Output of a DFT surrogate for materials that may not exist (not simulated directly).

ML-r²SCAN+U run on Ca7FeGe4O16 (C2/m), at 300 K finished: isotopically pure lattice thermal conductivity = 2.49 W/(m·K)